NbSe2IBr (P-1, #2) by ML-r2SCAN+rVV10 shifted to the HSE06 gap → zero-frequency electronic birefringence Δn(0) 0.240
ZnC4N2H4Cl2 (C2/m, #12) by ML-r2SCAN+rVV10 shifted to the HSE06 gap → zero-frequency electronic birefringence Δn(0) 0.229